Estimates, from a fitted model

# ML-estimated formation enthalpy per atom [eV per atom]; ML-estimated shear modulus [GPa]; ML-estimated Debye θ [kelvin]; ML-estimated total thermal conductivity [W m⁻¹ K⁻¹]; ML-estimated compression modulus [GPa]
Ce0.15Pr0.85CuO2.968, -2.3 73 437 3.18 159
Mg2Ge3, -0.15 23.8 294 13.0 59
In1.41Pd0.59, -0.44 37.9 242 40.9 86
K2ZnSiGeF12, -3.1 18.0 315 1.40 34.3
CsNdW2O8, -2.7 37.8 294 2.21 97
CsReSi2O8, -2.4 23.2 289 2.63 35.7
hexagonal PPd [P63/mmc], -0.49 46.2 285 19.0 134
LuFe0.22Mn0.78O3, -2.9 70 417 3.05 176
VMo2, -0.07 88 421 103 238
NdZr3F15, -4.1 32.7 372 2.03 57
Ni2SnS4 [Fd-3m], -0.50 32.1 313 3.15 87
CsBrCl2, -1.3 4.35 114 0.481 9.0
NiAsS5H3, -0.27 13.3 263 2.10 23.3
AlBr6I, -0.71 4.70 114 0.64 8.1
Co5N, 0.05 74 398 15.7 199
rhombohedral Tb3ScS6 [R-3], -2.3 37.0 298 1.56 80